tetragonal AgMg₂YSe₄ (silver magnesium yttrium selenide) (I4̄2m, tetragonal) | ML-r2SCAN and r2SCAN+rVV10 | electronic permittivity 5.1
triclinic Nb₂V₂Au₃Se₄S₄ (P1̄, triclinic), at 300 K | ML-r2SCAN | isotopically pure lattice thermal conductivity 2.4 W/(m K)